niobium metal, dilute W impurity
functional: ML-r²SCAN
enthalpy of solution from the pure element: 0.0 eV

LaSb3Se6(121) surface in P21/m
functional: ML-r²SCAN
valence band maximum below the vacuum level: 5.2 eV

platinum tetrafluoride in Fdd2, S_F center
functional: ML-r²SCAN with HSE06 band edges
remark: further charges may be stable
(+1/0) donor level above the valence band: 0.9 eV

Ti3AlN(130) surface in Cmcm
functional: an ML model of the study of adsorption in HSE06 (starting from r²SCAN's structures)
ΔE_H* (HSE06): -1.2 eV

SrCeAgS2Se in Cmcm
functional: ML-r²SCAN+rVV10
formation enthalpy: -1.8 eV/atom

AgIn2AsS2 in I-4m2, Se_As center
functional: ML-HSE06
remark: further charges may be stable
(+1/0) donor level above the valence band: 0.8 eV

Sc3TaO7 in Cmcm, interstitial Sc
functional: ML-DD-RSH-CAM
remark: further charges may be stable
(0/-1) acceptor level above the valence band: 5.4 eV

CaInP in P4/nmm
functional: ML-r²SCAN+rVV10
ω_p: 3.8 eV

amorphous As53La47 oxynitride with 23% N
functional: ML-r²SCAN
remark: a learned potential made the glass
ΔE_f: -2.4 eV/atom

Y3AlThGe3O14 in R-3m, neutral V_O center, under oxygen-rich conditions
functional: ML-r²SCAN
energy of formation: 5.0 eV

amorphous SiO2/HfO2 gate stack with 50% Sc–50% W oxide dipole layer
functional: ML-r²SCAN
remark: a learned potential made the glass; this method failed a lab check; the HfO2 is largely crystalline
ΔV_T: -0.14 V

KAgSe in P63/mmc
functional: ML-r²SCAN
r2SCAN-calculated ε_inf: 6.4

Cu16In7ZrO32 in C2, neutral V_O center, under oxygen-rich conditions
functional: ML-r²SCAN
energy of formation: 1.3 eV

LaC2/Si(111) interface, with interfacial Ag
functional: ML-r²SCAN
interfacial energy per unit area (γ_int): 0.3 J m⁻²

NiScPa2S5 in P31m
functional: ML-r²SCAN+rVV10
ω_p: 1.1 eV

Te4ZnB6 in Cmmm
functional: ML-r²SCAN
electron-phonon resistivity at 300 K: 31 μΩ·cm

Co2Ti3N3 in I4/mmm
functional: ML-r²SCAN
K_0: 255 GPa

oxygen in P63/mmc
functional: ML-r²SCAN
formation enthalpy: -0.1 eV/atom

Ni(100)/monolayer MoTe2 contact
functional: ML-r²SCAN+rVV10
energy per unit area to separate the interface into unrelaxed slabs: 1.5 J m⁻²

Na2TlBO3 in Pmmn
functional: ML-r²SCAN
isotope-pure κ_ph at room temperature, averaged over directions (BTE, r2SCAN): 1.3 W m⁻¹ K⁻¹

V4In2S4O21 in P21/c
functional: ML-DD-RSH-CAM with spin-orbit coupling
predicted bandgap energy: 4.5 eV

Ruddlesden-Popper Ba2ZrS4(001) deposited on cubic SrSe(100)
functional: ML-r²SCAN+rVV10
remark: this method failed a lab check
interface separation energy: 0.5 J m⁻²

GdFe5P3 in Pnma
functional: ML-r²SCAN
ω_p: 1.6 eV

La2Be2O5 in C2/c, O vacancy
functional: ML-r²SCAN with HSE06 band edges
remark: further charges may be stable
(0/-1) acceptor level above the valence band: 5.1 eV